# Learned estimates of DFT results for possibly hypothetical materials (not calculations)

## orthorhombic Zn₅MgBa₂ (#63)
ML-r²SCAN results
lightness in the CIE L*a*b* color space: 82.4

## tetragonal ZnCa₂O₂Br₂ (#139)
ML-r²SCAN+U results
predicted smallest direct band-gap energy E_g,dir: 3.71 eV

## BaMg3Ge2P2N6 (I213), at 300 K
ML-r²SCAN results
median τ of heat-carrying phonons: 26.2 ps

## cubic Sr₂GeSe₄ (#227)
ML-r²SCAN+SOC results
conduction-band spin splitting: 0.0 meV